Formula, Symmetry, Case, Theory, VBM depth below vacuum [eV]
BiF7Sr(001) surface, P21/m, from the bulk band edges, ML-DFT (r2SCAN), 10.40